Estimated by a model fitted to DFT

formula & case & theory & binding energy (positive if they attract) (Fermi level at the conduction band's bottom) [eV] \\
\hline
w-AlN & P$_{\mathrm{Al}}$-W$_{\mathrm{Al}}$ pair & estimated DFT-HSE06 & 0.75 \\